# Estimates from a network trained on simulations for materials that may not exist (not simulated directly)

RbPbLaBr₆ in P3̄1c / ML-r2SCAN+rVV10 shifted to the HSE06 gap / refractive index at 589 nm (along c): 1.82
Li₃MnSc₃S₈ in I4/mmm / ML-r2SCAN shifted to the HSE06 gap / refractive index at 589 nm (along c): 3.03
CaYAgTeSe₂ in Cmcm / ML-r2SCAN+rVV10 shifted to the HSE06 gap / refractive index at 589 nm (along c): 3.05
K₃BeF₅ in I4/mcm / ML-r2SCAN shifted to the HSE06 gap / refractive index at 589 nm (along c): 1.39
Be₂TeSe in Pmm2 / ML-r2SCAN+rVV10 shifted to the HSE06 gap / refractive index at 589 nm (along c): 2.63
FeTaZr₂O₈ in I4̄m2 / ML-r2SCAN+U shifted to the HSE06 gap / refractive index at 589 nm (along c): 2.27
KLi3Y4S4O4 in P-1 / ML-r2SCAN shifted to the HSE06 gap / refractive index at 589 nm (along c): 2.11
Na3MnNp2Se6 in C2/m / ML-r2SCAN+rVV10 shifted to the HSE06 gap / refractive index at 589 nm (along c): 2.52
RbBa2SbO5 in Immm / ML-r2SCAN shifted to the HSE06 gap / refractive index at 589 nm (along c): 1.90
Cs₂PdF₅ in P4/mmm / ML-r2SCAN shifted to the HSE06 gap / refractive index at 589 nm (along c): 2.19
CuCrTiO4 in P63/mmc / ML-r2SCAN+U shifted to the HSE06 gap / refractive index at 589 nm (along c): 2.83
Li₂ScMnO₄ in Imm2 / ML-r2SCAN+U shifted to the HSE06 gap / refractive index at 589 nm (along c): 1.96